These notes report only estimates from a machine-learned model of what the named methods would give, not calculations or measurements. Some random noise has been added.

Note on one Hf atom in an interstitial position at the boundary between Si(001) and a film of HfO$_{2}$ (remark: an idealized interface; a learned potential made the glass): dopant segregation energy with surrogate r2SCAN is -2.66 eV.
The predicted segregation energy (best interface site versus semiconductor bulk, negative values favour pile-up) for an extra Fe atom between lattice sites where Re meets Ge(001) (remark: an idealized interface), using surrogate r2SCAN, is about -2.8 eV.
In the case of a single Sn atom replacing Ge at the buried interface of Ti-covered Ge(001) (remark: an idealized interface), the interfacial segregation energy (energy at the preferred interface site, taking the semiconductor interior as zero) from surrogate r2SCAN is -0.5 eV.
The surrogate r2SCAN value of the segregation energy per atom (most stable interface position minus a position inside the semiconductor) for the Ta interstitial at the plane of contact between IrGe and Si(111) (remark: an idealized interface) is -2.5 eV.
For the dopant segregation energy (best interface site relative to the semiconductor interior, negative if the interface is preferred) of an extra Cl atom between lattice sites at an interface site in the NiAs (NiAs type)/SiGe(001) stack (remark: an idealized interface), surrogate r2SCAN yields -3.3 eV.
Our surrogate r2SCAN estimate of the best-site segregation energy for the Ti interstitial at the plane of contact between Zr$_{5}$Si$_{3}$ and Si(111) (remark: an idealized interface) is -2.48 eV.
If surrogate r2SCAN is used for the Sc interstitial at the interface of Si(001) with an overlayer of Ta$_{0.9}$Nb$_{0.1}$O$_{2.5}$ (remark: an idealized interface; a learned potential made the glass), the resulting segregation energy per atom (most stable interface position minus a position inside the semiconductor) is -4.4 eV.
Applied to a single N atom replacing Ge at the interface of Ge(001) with an overlayer of ErSi (CrB type) (remark: an idealized interface), surrogate r2SCAN gives the interface segregation energy (lowest-energy interface site minus semiconductor bulk site) as about -3.24 eV.
Using surrogate r2SCAN, we find that the interface segregation energy (lowest-energy interface site minus semiconductor bulk site) for one In atom in place of a host Si atom placed at the Ca-on-Si(111) interface (remark: an idealized interface) is -0.99 eV.
The entry for the Hf interstitial at the interface that Ge(001) forms with Ho$_{0.7}$Si$_{0.3}$O$_{1.41}$N$_{0.16}$ (remark: an idealized interface; a learned potential made the glass) records the surrogate r2SCAN interface segregation energy (lowest-energy interface site minus semiconductor bulk site) as -8.0 eV.
In this work, the segregation energy (final minus initial energy as the dopant leaves the semiconductor interior for the best interface site) for one As atom in place of a host Si atom at the Si(110) face beneath a layer of Ga (α-gallium) (remark: an idealized interface) at the surrogate r2SCAN level is about -0.8 eV.
At the surrogate r2SCAN level, the interface segregation energy for substitutional C where Li (bcc) meets Si(001) (remark: an idealized interface) is -0.7 eV.
If you need the bulk-to-interface transfer energy (dopant energy at the best interface site minus that in the semiconductor) for substitutional N on the Si site at the boundary between Si(001) and a film of Pt$_{3}$In (remark: an idealized interface), surrogate r2SCAN gives -2.4 eV.
What does surrogate r2SCAN give for the interfacial dopant segregation energy of S occupying one Si site at the Si(111) face beneath a layer of Y (remark: an idealized interface)? -5.33 eV.
Here the segregation energy (final minus initial energy as the dopant leaves the semiconductor interior for the best interface site) for C occupying one Si site at the interface of Ta$_{2}$AlC on Si(001) (remark: an idealized interface) is given by surrogate r2SCAN as -1.09 eV.
Next is substitutional C in the interfacial region of Pt$_{3}$In (relaxed from COD 9009698)/Si(001) (remark: an idealized interface), where surrogate r2SCAN puts the interface segregation energy at about -0.9 eV.
